ML estimates for known or invented materials

| compound | symmetry | functional | remark | minimum lattice thermal conductivity [W/(m K)] |
|---|---|---|---|---|
| GeBiF6 | Fm-3m | ML-DFT (r2SCAN) | - | 0.732 |
| Y3La5P8 | R-3m | ML-r2SCAN+rVV10 | probably metallic, and in good metals electrons carry most of the heat | 0.775 |
| Mo3WSe2S6 | P3m1 | ML-r2SCAN+rVV10 | - | 0.739 |
| Au3Ni2Ho3 | Cmcm | ML-DFT (r2SCAN) | probably metallic, and in good metals electrons carry most of the heat | 0.478 |
| C7H12O2 | P21 | ML-r2SCAN+rVV10 | - | 1.22 |
| HgIn3Nb16C12 | R-3m | ML-DFT (r2SCAN) | probably metallic, and in good metals electrons carry most of the heat | 1.38 |
| NiCoSrGe2 | I-4m2 | ML-DFT (r2SCAN) | probably metallic, and in good metals electrons carry most of the heat | 0.804 |
| Sc4RuRh2 | R-3m | ML-DFT (r2SCAN) | probably metallic, and in good metals electrons carry most of the heat | 0.800 |
| ZnCu2Pt3 | P-3m1 | ML-DFT (r2SCAN) | probably metallic, and in good metals electrons carry most of the heat | 0.827 |
| Y2MnFeGe2 | P-4m2 | ML-DFT (r2SCAN) | probably metallic, and in good metals electrons carry most of the heat | 0.86 |
| GaRhHf4 | I422 | ML-DFT (r2SCAN) | probably metallic, and in good metals electrons carry most of the heat | 0.606 |
| LaReRhSn2 | P4/nmm | ML-DFT (r2SCAN) | probably metallic, and in good metals electrons carry most of the heat | 0.568 |
| AlNi4Ru3 | I4/mmm | ML-DFT (r2SCAN) | probably metallic, and in good metals electrons carry most of the heat | 1.37 |
| TaScSr2S6 | P21/c | ML-DFT (r2SCAN) | - | 0.800 |
| Au2ZnBa2 | C2/m | ML-DFT (r2SCAN) | probably metallic, and in good metals electrons carry most of the heat | 0.285 |
| VIrO4 | Pnc2 | ML-DFT (r2SCAN) | - | 1.61 |